{"formula": "lutetium monosilicate (Lu2SiO5)", "sg": "#15", "case": "Zr_Lu defect", "xc": "ML-r2SCAN with HSE06 band edges", "remark": "further charges may be stable", "(0/-1) level relative to the valence band maximum [eV]": 6.18}